Estimated by a model fitted to DFT

ML-r2SCAN+rVV10 gives SnSe₂(0001) on top of BaHI(001) a work of separation of 0.2 J/m².
ML-r2SCAN+rVV10 predicts that Pm-3n V3Si(111) on Fm-3m BaSe(100) (remark: this method failed a lab check: work of separation) has a work of separation of 1.14 J/m².
ML-r2SCAN+rVV10 gives F-43m CdS(110) on Pmc21 InGaN2(100) [wurtzite (11-20)] a work of separation of 1.06 J/m².
ML-r2SCAN+rVV10 gives SrO₂(001) on top of Bi₂Se₃(0001) a work of separation of 0.31 J/m².
ML-r2SCAN+rVV10 predicts that Pm-3m ZrRu(100) on I41md TaAs(103) has a work of separation of 3.5 J/m².
ML-r2SCAN+rVV10 predicts that I4/mmm Pt2Si(101) on P63/mmc Ti2InN(0001) has a work of separation of 4.4 J/m².
ML-r2SCAN+rVV10 predicts that Mo₃Ga(110) on top of CaMgC₂O₆(101̄1) (remark: this method failed a lab check: work of separation) has a work of separation of 0.9 J/m².
ML-r2SCAN+rVV10 predicts that W₅Si₃(100) on top of Mo₅Si₃(100) has a work of separation of 5.8 J/m².
ML-r2SCAN+rVV10 predicts that IrO₂(100) on top of ThP(100) has a work of separation of 3.25 J/m².
ML-r2SCAN+rVV10 predicts that Pm-3m Ni3Ge(111) on P-3m1 Sb2Te(0001) has a work of separation of 1.53 J/m².
ML-r2SCAN+rVV10 predicts that LaRh₂(100) on top of Al(100) has a work of separation of 3.94 J/m².
ML-r2SCAN+rVV10 predicts that Nb₂C(100) on top of LaCd(110) has a work of separation of 2.51 J/m².
ML-r2SCAN+rVV10 gives AgCl(100) on top of BaWO₄(001) a work of separation of 0.73 J/m².
ML-r2SCAN+rVV10 gives CuAlSe₂(101) on top of rhombohedral BaTiO₃(112̄0) a work of separation of 1.23 J/m².
ML-r2SCAN+rVV10 gives Ir(111) on top of LaRhO₃(100) (remark: this method failed a lab check: work of separation) a work of separation of 2.58 J/m².
ML-r2SCAN+rVV10 predicts that P6/mmm TiB2(10-11) on Pnma Fe3C(110) has a work of separation of 4.28 J/m².
ML-r2SCAN+rVV10 predicts that I4/mmm WSi2(101) on P-62m CaAgP(10-10) (remark: this method failed a lab check: work of separation) has a work of separation of 1.96 J/m².
ML-r2SCAN+rVV10 gives Na(110) in contact with Ti-terminated Ti₃AlC₂(0001) (remark: this method has passed no lab check, and failed one on pairs that react) a work of separation of 1.31 J/m².
ML-r2SCAN+rVV10 gives Ni₃Si(100) on top of SrSn(010) a work of separation of 2.12 J/m².
ML-r2SCAN+rVV10 predicts that Cmcm ScGe(001) on P4/mmm TiAl(001) has a work of separation of 3.33 J/m².
ML-r2SCAN+rVV10 predicts that bcc W(111) on top of CaGa₄O₇(201̄) (remark: this method failed a lab check: work of separation) has a work of separation of 2.78 J/m².
ML-r2SCAN+rVV10 predicts that InBi(001) on top of GeS(001) (remark: this method failed a lab check: work of separation) has a work of separation of 0.3 J/m².
ML-r2SCAN+rVV10 gives ZrIr₃(110) on top of TiGa₃(001) a work of separation of 4.97 J/m².
ML-r2SCAN+rVV10 gives Ir₄Si₅(101̄) on top of NdMg₂(111) a work of separation of 3.05 J/m².